ML-hybrid DFT (HSE06) gives the Mg_Li defect in antifluorite dilithium oxide (remark: further charges may be stable) a (+/0) defect level above the top of the valence band of 6.23 eV.

ML-r2SCAN+U gives GdAu3O6 (space group #148) a mean linear CTE at 300 K of 6.2 ×10⁻⁶ K⁻¹.

ML-DFT (r2SCAN) predicts that the neutral V_Sb defect in Al4In2Sb3N3 (space group #36) (Sb-rich) has a ΔEf of 1.82 eV.

ML-DFT (r2SCAN) predicts that SrAm2MgGe2H12Ir3 (space group Pm) has a shear modulus μ of 35.9 GPa.

ML-DFT (r2SCAN) gives Rh2Ir(001) (space group #62) an electron work function of 5.03 eV.

ML-r2SCAN+rVV10 with HSE06 band edges predicts that the N_Se defect in gallium sesquiselenide (space group #11) (remark: further charges may be stable) has a (0/−) defect level above the top of the valence band of 0.29 eV.

ML-DFT (r2SCAN) gives amorphous Sn45Si42W13 oxide (remark: a learned potential made the glass) an εs of 8.4.

ML-r2SCAN+rVV10 gives amorphous Al2O3–WO3–TiO2 (40.8 mol% Al2O3, 56.3 mol% WO3, 2.8 mol% TiO2) (remark: a learned potential made the glass) an energy of formation from the elements of -2.70 eV atom⁻¹.

ML-r2SCAN+rVV10 gives a hexagonal zirconium(0001)/orthorhombic beryllium silicon nitride (010) junction (remark: this method failed a lab check) a W_sep of 3.23 J m⁻².

ML-r2SCAN+rVV10 gives amorphous Ge30As6Sb34Te30 (at.%) (remark: a learned potential made the glass) an energy of formation from the elements of 0.10 eV atom⁻¹.

ML-r2SCAN with HSE06's shift predicts that amorphous Ge44In3Se53 (remark: a learned potential made the glass; this method failed a lab check) has a predicted E_Tauc of 0.95 eV.

ML-r2SCAN+rVV10 predicts that Rb3Li3Sb2 (space group #166) has a hole eff. mass of 1.51 mₑ.

ML-RPBE gives Mn4TaN5(105) (space group #71) an E_ads(C) from RPBE of 3.35 eV.

ML-r2SCAN+rVV10 gives V4InSb3O16 (space group #122) an E_f of -2.13 eV atom⁻¹.

ML-DFT (r2SCAN) gives Nb8Ni2PdSb4 (space group #121) a ħω_p of 2.09 eV.

ML-DFT (r2SCAN) gives Ca8(NH2)8ClF7 (space group #1) (remark: without LO-TO splitting) an ω_max(Γ) of 3620 1/cm.

ML-DD-RSH-CAM predicts that the V_Ba defect in Ba2WO2N2 (space group #14) (remark: further charges may be stable) has a (+/0) defect level above the top of the valence band of 1.19 eV.

ML-DFT (r2SCAN) predicts that Ho2CrO2S4 (space group #164) has a shear modulus μ of 28.6 GPa.

ML-hybrid DFT (HSE06) gives Na2LiPaS4 (space group #10) a predicted electronic band gap of 2.69 eV.

ML-DFT (r2SCAN) gives Sr2In2O2S3 (space group #146) a hole eff. mass of 1.48 mₑ.

ML-r2SCAN with HSE06's shift predicts that amorphous SiO2–SrO–Al2O3 (72 mol% SiO2, 20.4 mol% SrO, 7.5 mol% Al2O3) (remark: a learned potential made the glass; this method failed a lab check) has a predicted E_Tauc of 6.60 eV.

ML-DFT (r2SCAN) predicts that Ti10Al4Ir5Rh6 (space group P4/mmm) has an E_f of -0.95 eV atom⁻¹.

ML-r2SCAN+U on a learned potential's paths predicts that migration of the O vacancy in Nd2Mn2O7 (space group #227) (ion charge: -2, path: the easiest) has an Em of 0.87 eV.

ML-r2SCAN+rVV10 gives Zn3Hg6As18S23 (space group #15) an E_f of -0.25 eV atom⁻¹.

ML-DFT (r2SCAN) predicts that BaSr7H12Br4 (space group P1) has a shear modulus μ of 21.4 GPa.

ML-DFT (r2SCAN) predicts that MgScAl (space group #216) has a shear modulus μ of 40.1 GPa.

ML-DFT (r2SCAN) predicts that LiCaLaTeO6 (space group #7) has an electronic dielectric permittivity εel (r2SCAN meta-GGA) of 3.68.

ML-r2SCAN+rVV10 gives a C40 niobium digermanide (0001)/tetragonal SrCu2O2(100) junction (remark: this method failed a lab check) a W_sep of 1.64 J m⁻².

ML-r2SCAN with HSE06 band edges gives the PtSn/4H-SiC(000-1) contact (remark: this method failed a lab check) an electron barrier height of 1.18 eV.

ML-r2SCAN+rVV10 gives amorphous SrO–SiO2–Y2O3 (49.2 mol% SrO, 43.9 mol% SiO2, 7 mol% Y2O3) (remark: a learned potential made the glass) an energy of formation from the elements of -3.32 eV atom⁻¹.

ML-DFT (r2SCAN) predicts that amorphous Hf48Al44Si5La3 oxide (remark: a learned potential made the glass) has an εs of 14.0.

ML-HSE06 + SOC gives Ge/Si0.53125Ge0.46875 on GaAs(001) (remark: this method failed a lab check) a conduction band lineup (Si0.53125Ge0.46875 measured from Ge) of -0.30 eV.